Estimated by a model fitted to DFT

crystal & theory & remark & result \\
\hline
orthorhombic Ag$_{3}$Sn(001) on top of tetragonal Sn(110) & estimated r2SCAN+rVV10 & - & work of separation per unit area 1.23 J/m² \\
fcc Al(110) on top of hexagonal MnSb(10$\bar{1}$1) & estimated r2SCAN+rVV10 & - & work of separation per unit area 1.95 J/m² \\
I41/amd Sn(101) on Pm-3m TbZn(110) & estimated r2SCAN+rVV10 & - & work of separation per unit area 1.92 J/m² \\
Fddd TiSi2(010) on C2/m In2Ge2O7(010) & estimated r2SCAN+rVV10 & this method failed a lab check: work of separation & work of separation per unit area 2.11 J/m² \\
orthorhombic YGe$_{3}$(010) on top of marcasite-type CuSe$_{2}$(101) & estimated r2SCAN+rVV10 & - & work of separation per unit area 2.58 J/m² \\
Li(110) on SrMoO3(110) (cubic perovskite structure) & estimated r2SCAN+rVV10 & this method has passed no lab check, and failed one on pairs that react & interface separation energy 1.61 J/m² \\
cubic LaCd(110) on top of cubic La(111) & estimated r2SCAN+rVV10 & - & work of separation per unit area 1.69 J/m² \\
P63mc MoN(11-20) on Fm-3m Ba2MgWO6(111) & estimated r2SCAN+rVV10 & this method failed a lab check: work of separation & work of separation per unit area 2.06 J/m² \\
cubic PmPo(100) on top of orthorhombic CuTe(001) & estimated r2SCAN+rVV10 & - & work of separation per unit area 0.8 J/m² \\
Fm-3m ScB12(100) on P63mc AlN(11-20) & estimated r2SCAN+rVV10 & this method failed a lab check: work of separation & work of separation per unit area 3.54 J/m² \\
Fm-3m ZrB12(110) on F-43m GaSb(110) & estimated r2SCAN+rVV10 & this method failed a lab check: work of separation & work of separation per unit area 1.76 J/m² \\
Im-3m Mo(110) on Pm-3m PaIr3(100) & estimated r2SCAN+rVV10 & - & work of separation per unit area 5.4 J/m² \\
rhombohedral RbHoSe$_{2}$(10$\bar{1}$4) on top of half-Heusler TaRuSb(110) & estimated r2SCAN+rVV10 & - & work of separation per unit area 1.07 J/m² \\
antifluorite Rh$_{2}$P(110) on top of cubic PtSn$_{2}$(110) & estimated r2SCAN+rVV10 & - & work of separation per unit area 2.27 J/m² \\
Immm V3B4(110) on P4/mmm MnPt(001) & estimated r2SCAN+rVV10 & - & work of separation per unit area 4.14 J/m² \\
mullite-type Bi$_{2}$Al$_{4}$O$_{9}$(001) on top of rhombohedral SbI$_{3}$(01$\bar{1}$2) & estimated r2SCAN+rVV10 & - & work of separation per unit area 0.61 J/m² \\
Pnma Ni3B(010) on Pna21 ZnGeN2(100) & estimated r2SCAN+rVV10 & this method failed a lab check: work of separation & work of separation per unit area 2.85 J/m² \\
α-Ga(111) on top of Td-WTe$_{2}$(001) & estimated r2SCAN+rVV10 & - & work of separation per unit area 0.57 J/m² \\
cubic MgAg(100) on top of trigonal HfTe$_{2}$(0001) & estimated r2SCAN+rVV10 & - & work of separation per unit area 0.84 J/m² \\
B2 TiRe(110) on top of orthorhombic MgB$_{4}$(100) & estimated r2SCAN+rVV10 & this method failed a lab check: work of separation & work of separation per unit area 3.47 J/m² \\
cubic BaO(100) on top of orthorhombic OsP$_{2}$(101) & estimated r2SCAN+rVV10 & - & work of separation per unit area 0.82 J/m² \\
CrB-type TaB(111) on top of hexagonal Ti$_{5}$Si$_{3}$(10$\bar{1}$1) & estimated r2SCAN+rVV10 & - & work of separation per unit area 4.69 J/m² \\
Im-3m W(110) on Fm-3m KCl(100) & estimated r2SCAN+rVV10 & this method failed a lab check: work of separation & work of separation per unit area 0.34 J/m² \\
rock-salt GdSb(100) on top of hexagonal Hf$_{2}$S(10$\bar{1}$0) & estimated r2SCAN+rVV10 & - & work of separation per unit area 2.05 J/m² \\